Within ML-DFT (r2SCAN), Mg3Ni deposited on amorphous Al2O3, with 7 O/nm² at the interface (remark: a learned potential made the glass) is found to have a work of adhesion Wad for rigid separation of 2.76 J/m^2. Within ML-r2SCAN and r2SCAN+rVV10, ZnCaTe2 (R3m) is found to have a high-frequency dielectric constant of 6.13. the Zn8Rh4La (103) surface (I4/mmm) was studied in an ML model of the study of adsorption in HSE06 (starting from r2SCAN's structures), where its HSE06 adsorption energy of CO equals -1.76 eV. a LaC2/H-terminated diamond(001) stack was studied in ML-DFT (r2SCAN), where its energy per unit interface area equals 1.23 J/m^2. Within ML-DFT (r2SCAN), Ir3Co deposited on amorphous HfSiO4 (remark: a learned potential made the glass; this method failed a lab check) is found to have an effective gate work function φm,eff of 5.05 eV. Within ML-DFT (r2SCAN), Rh12Co3Cr (P4/mmm) is found to have a heat of formation of -0.01 eV per atom. Within ML-r2SCAN+rVV10 with HSE06 band edges, Fm-3m Au(110) on Pm-3m RbCaF3(110) (remark: this method failed a lab check) is found to have an n-type Schottky barrier height of 3.83 eV. Within ML-r2SCAN on a learned potential's paths, Ga migration by the vacancy mechanism in GaAuO3 (P1) (charge: 3, path: the easiest) is found to have a migration barrier Em of 1.54 eV. Within ML-r2SCAN+rVV10, the single-layer BiOCl/Ga(010) interface is found to have a work of adhesion W_adh for rigid separation of 0.21 J/m^2. Ce4CaBa3As8 (R-3m) was studied in ML-DFT (r2SCAN), where its predicted band-gap energy equals 0.68 eV. double perovskite MgBa2TeO6 (calculated at 300 K) was studied in ML-DFT (r2SCAN), where its isotopically pure lattice thermal conductivity equals 7.8 W/mK. Within ML-hybrid DFT (HSE06), Cr2Ti2Zr3Nd3B12 (P-43m) (remark: 4f levels left out) is found to have a predicted band-gap energy of 0.00 eV. Within ML-DFT (r2SCAN), melt-quenched amorphous 94.2Al2O3·5.8SiO2 (remark: a learned potential made the glass) is found to have a static relative permittivity εr of 8.4. Ir5Au6Ru (P21) was studied in ML-DFT (r2SCAN), where its heat of formation equals 0.18 eV per atom. the Al3IrY3Ge2 (11-24) surface (P-62m) was studied in ML-DFT (r2SCAN), where its vacuum work function equals 3.65 eV. Within an ML model of the study of adsorption in HSE06+D4 (starting from r2SCAN's structures), the (010) surface of ZrB (Cmcm) is found to have a CO adsorption energy (HSE06+D4) of -3.48 eV.